Machine-learning estimates, not calculations

ML-predicted r2SCAN+rVV10 gives the tetragonal Mo2N(001)/orthorhombic PtGeSe(010) interface (remark: this method failed a lab check: work of separation) a work of separation of 2.1 J/m².
ML-predicted r2SCAN+rVV10 gives the hexagonal ZrB2(10-11)/orthorhombic FeB(001) interface a work of separation of 3.65 J/m².